Estimates for ideal, clean interfaces

Q: What does ML-estimated r²SCAN+rVV10 give for SnO2-terminated BaSnO3(001) with an Ag(111) overlayer (remark: this method failed a lab check: a work of adhesion's change between two substrates)?
A: The work of separation is 1.2 J/m².

Q: What does ML-estimated r²SCAN+rVV10 give for monoclinic Co2Al9(001)/B2 LiTl(110)?
A: The work of separation is 1.68 J/m².

Q: What does ML-estimated r²SCAN+rVV10 give for rhombohedral NaHF2(01-12)/trigonal SiO2(10-11)?
A: The work of separation is 1.51 J/m².

Task: estimate the ML-estimated r²SCAN+rVV10 result for Pm-3m ZrIr3(100) on I4/mcm W2B(001).
Answer: work of separation 7.31 J/m²

Task: estimate the ML-estimated r²SCAN+rVV10 result for bcc Cr(110)/rhombohedral RbHoSe2(0001) (remark: this method failed a lab check: work of separation).
Answer: work of separation 0.33 J/m²

Q: What does ML-estimated r²SCAN+rVV10 give for P63/mmc Be(0001) on I-42d CuAlS2(103) (remark: this method failed a lab check: work of separation)?
A: The work of separation is 1.29 J/m².

Q: What does ML-estimated r²SCAN+rVV10 give for L12-ordered CuAu3(111)/wolframite-type ZnWO4(010) (remark: this method failed a lab check: work of separation)?
A: The work of separation is 0.65 J/m².

Task: estimate the ML-estimated r²SCAN+rVV10 result for Im-3m Cs(111) on P-6m2 NbN(10-10).
Answer: work of separation 1.02 J/m²

Task: estimate the ML-estimated r²SCAN+rVV10 result for cubic Sc3InN(100)/rhombohedral Sb2Te3(0001) (remark: this method failed a lab check: work of separation).
Answer: work of separation 2.02 J/m²

Q: What does ML-estimated r²SCAN+rVV10 give for R-3m Bi(01-12) on P41212 TeO2(101) (remark: this method failed a lab check: work of separation)?
A: The work of separation is 0.36 J/m².

Task: estimate the ML-estimated r²SCAN+rVV10 result for cubic V3Si(110)/tetragonal TaMoN(001).
Answer: work of separation 3.31 J/m²

Q: What does ML-estimated r²SCAN+rVV10 give for hexagonal C(0001)/hexagonal WSe2(0001) (remark: this method failed a lab check: work of separation)?
A: The work of separation is 0.34 J/m².

Q: What does ML-estimated r²SCAN+rVV10 give for cubic CaS(100)/monoclinic NdS2(100)?
A: The work of separation is 1.14 J/m².

Task: estimate the ML-estimated r²SCAN+rVV10 result for Pnma Ru2Si(001) on P-3m1 SrZn2As2(10-11) (remark: this method failed a lab check: work of separation).
Answer: work of separation 1.72 J/m²

Q: What does ML-estimated r²SCAN+rVV10 give for body-centered cubic Ta(110)/tetragonal V3B2(100)?
A: The work of separation is 5.69 J/m².

Task: estimate the ML-estimated r²SCAN+rVV10 result for tetragonal TiAl(001)/rhombohedral Y2C(0001).
Answer: work of separation 2.79 J/m²

Task: estimate the ML-estimated r²SCAN+rVV10 result for tetragonal AlInAs2(100) [zincblende (110)]/cubic RuSi(110).
Answer: work of separation 2.04 J/m²

Task: estimate the ML-estimated r²SCAN+rVV10 result for tetragonal TaRu(110)/wurtzite CuI(10-10) (remark: this method failed a lab check: work of separation).
Answer: work of separation 2.13 J/m²

Q: What does ML-estimated r²SCAN+rVV10 give for γ-Ni(111)/cubic InP(111)A (remark: this method failed a lab check: work of separation)?
A: The work of separation is 2.61 J/m².

Task: estimate the ML-estimated r²SCAN+rVV10 result for Si-terminated Ti3SiC2(0001) with a Ni(111) overlayer (remark: this method has passed no lab check, and failed one on pairs that react).
Answer: work of separation 4.8 J/m²

Task: estimate the ML-estimated r²SCAN+rVV10 result for NaCl-type TbAs(100)/cubic CdS(100) (remark: this method failed a lab check: work of separation).
Answer: work of separation 1.04 J/m²

Q: What does ML-estimated r²SCAN+rVV10 give for P-6m2 NbN(10-10) on Pmn21 Ag3AsS4(010) (remark: this method failed a lab check: work of separation)?
A: The work of separation is 0.56 J/m².

Q: What does ML-estimated r²SCAN+rVV10 give for tetragonal PdHg(101)/cubic HfW2(110)?
A: The work of separation is 3.48 J/m².

Q: What does ML-estimated r²SCAN+rVV10 give for cubic LaPd3(111)/rhombohedral B6As(0001) (remark: this method failed a lab check: work of separation)?
A: The work of separation is 3.13 J/m².